Estimated by a model fitted to DFT

rhombohedral RbLaO2(10-14)/cubic ScPtSb(110) interface
functional: ML-r2SCAN+rVV10
W_sep: 0.8 J m-2

P6222 NbSi2(10-10) on Pm-3m YbIn(110)
functional: ML-r2SCAN+rVV10
W_sep: 2.4 J m-2

P-43m Cu3VSe4(110) on Amm2 BaTiO3(010)
functional: ML-r2SCAN+rVV10
W_sep: 0.8 J m-2

orthorhombic CuSbS2(001)/rhombohedral NaHF2(11-20) interface
functional: ML-r2SCAN+rVV10
W_sep: 0.3 J m-2

Sn(100)/WSi2(101)
functional: ML-r2SCAN+rVV10
remark: this method has passed no lab check, and failed one on pairs that react
W_sep: 1.7 J m-2

Fd-3m Bi2Ir2O7(110) on P21/m ZrS3(001)
functional: ML-r2SCAN+rVV10
remark: this method failed a lab check: work of separation
W_sep: 1 J m-2

Pbam Y4C5(100) on Fm-3m Rh(100)
functional: ML-r2SCAN+rVV10
W_sep: 2.9 J m-2

tetragonal AgInSe2(101)/hexagonal WSe2(0001) interface
functional: ML-r2SCAN+rVV10
W_sep: 0.2 J m-2

cubic Sc3InN(110)/tetragonal MnIr(112) interface
functional: ML-r2SCAN+rVV10
W_sep: 3.1 J m-2

bcc Cr(111)/cubic V3Sb(111) interface
functional: ML-r2SCAN+rVV10
W_sep: 4.8 J m-2

FeSi-type PdGa(111)/antifluorite K2Te(111) interface
functional: ML-r2SCAN+rVV10
remark: this method failed a lab check: work of separation
W_sep: 0.6 J m-2

orthorhombic AuSn4(001)/orthorhombic Ru5Si3(010) interface
functional: ML-r2SCAN+rVV10
W_sep: 2.3 J m-2